C6H6CuN5 in Pmmn, (001) surface, from the bulk band edges by ML-HSE06 hybrid DFT -> ionization energy 5.97 eV
Ca3Cu2Ga3 in Cmcm, orthorhombic by ML-r2SCAN meta-GGA -> bulk modulus 51.1 GPa
MgHf3Zn2Al18 in Pmm2 by ML-r2SCAN meta-GGA -> shear modulus 63 GPa
Ge4Pd12SeS in P-62m by ML-QSGW -> estimated band gap 0.25 eV
LaBiGe2Sb2O12 in P2/c, monoclinic by ML-r2SCAN meta-GGA -> shear modulus 71 GPa
CaTa2N4 in Ama2, orthorhombic, T/K = 300 by ML-r2SCAN meta-GGA -> isotopically pure lattice thermal conductivity 9.1 W/(m K)
amorphous SiO2/HfO2 with an oxide layer of 75% Sc and 25% In by ML-r2SCAN meta-GGA (remark: a learned potential made the glass; this method failed a lab check; the HfO2 is largely crystalline) -> threshold shift -0.115 V
monolayer PbI2 on Fe(100) by ML-r2SCAN+rVV10 with HSE06 band edges (remark: this method failed a lab check) -> electron barrier 0.39 eV